Predictions of a model fitted to DFT for materials that may not exist (not first-principles results).

- Ca0.5Pb0.5Zr0.75Ti0.25O3/LaSc0.5Lu0.5O3 on SrTiO3(001): an ML model of a dielectric-dependent hybrid + SOC (remark: this method failed a lab check) electron barrier from the first layer into the second 2.24 eV
- Ba0.5Sr0.5HfO3/SrTiO3 on SrSnO3(001): an ML model of a dielectric-dependent hybrid + SOC (remark: this method failed a lab check) electron barrier from the first layer into the second -1.92 eV
- interface of BaTi0.5Ge0.5O3 with La0.5Y0.5Ga0.5Sc0.5O3, strained to La0.5Bi0.5Sc0.5Lu0.5O3 (001): an ML model of a dielectric-dependent hybrid + SOC (remark: this method failed a lab check) electron barrier from the first layer into the second 2.24 eV
- PbHf0.25Ge0.75O3/SrSnO3 on SrTiO3(001): an ML model of a dielectric-dependent hybrid + SOC (remark: this method failed a lab check) electron barrier from the first layer into the second 0.18 eV
- interface of β-Al0.75In0.5Ga0.75O3 with β-AlGaO3, strained to β-Ga2O3 (010): an ML model of a dielectric-dependent hybrid + SOC (remark: this method failed a lab check) electron barrier from the first layer into the second 1.14 eV
- interface of KTa0.5Nb0.5O3 with CaZr0.25Ti0.75O3, strained to PbZrO3 (001): an ML model of a dielectric-dependent hybrid + SOC (remark: this method failed a lab check) electron barrier from the first layer into the second 0.41 eV
- interface of SrTiO3 with KTa0.75Nb0.25O3, strained to SrTiO3 (001): an ML model of a dielectric-dependent hybrid + SOC (remark: this method failed a lab check) electron barrier from the first layer into the second -0.33 eV
- BaSnO3/PbTiO3 on GdScO3(001): an ML model of a dielectric-dependent hybrid + SOC (remark: this method failed a lab check) electron barrier from the first layer into the second 0.44 eV
- β-Al1.5In0.5O3/β-AlIn0.5Ga0.5O3 on β-Al0.5Ga1.5O3(010): an ML model of a dielectric-dependent hybrid + SOC (remark: this method failed a lab check) electron barrier from the first layer into the second -0.82 eV
- interface of β-Al0.5In0.25Ga1.25O3 with β-Al1.5Ga0.5O3, strained to β-Al1.25Ga0.75O3 (001): an ML model of a dielectric-dependent hybrid + SOC (remark: this method failed a lab check) electron barrier from the first layer into the second 1.27 eV
- interface of β-Al1.5Ga0.5O3 with β-Al1.5In0.5O3, strained to β-Al0.5Ga1.5O3 (001): an ML model of a dielectric-dependent hybrid + SOC (remark: this method failed a lab check) electron barrier from the first layer into the second -0.53 eV
- PbTiO3/NaNbO3 on BiAl0.25Sc0.75O3(001): an ML model of a dielectric-dependent hybrid + SOC (remark: this method failed a lab check) electron barrier from the first layer into the second -0.21 eV